Task: estimate the ML-HSE06 hybrid DFT result for LiMgPO4 (P1).
Answer: high-frequency dielectric constant ε∞ 2.30

Q: What does ML-r2SCAN meta-GGA give for Mg8Zn8OTe3Se12 (C2)?
A: The r2SCAN electronic dielectric constant is 5.41.

Q: What does ML-HSE06, on the structure from r2SCAN give for CdTi2O5 (Cmcm, No. 63)?
A: The ε∞ (HSE06) is 4.35.

Q: What does ML-r2SCAN and r2SCAN+rVV10 give for Sr2SnS3 (C2/c, No. 15)?
A: The high-frequency dielectric constant ε∞ is 6.32.